Machine-learning estimates, not calculations

crystal & theory & work of separation [J/m²] \\
\hline
orthorhombic CaSO$_{4}$ (010)/tetragonal Y$_{2}$Ge$_{2}$O$_{7}$ (001) junction & estimated r²SCAN+rVV10 & 1.03 \\
hexagonal Ru (10$\bar{1}$0)/orthorhombic YSi (010) junction & estimated r²SCAN+rVV10 & 4.17 \\